Estimated by a model fitted to DFT

compound, functional, remark, work of separation [J m⁻²]
NiAl (110) (Pm-3m)/P (010) (Cmce) stack, estimated r2SCAN+rVV10, this method failed a lab check: work of separation, 1.03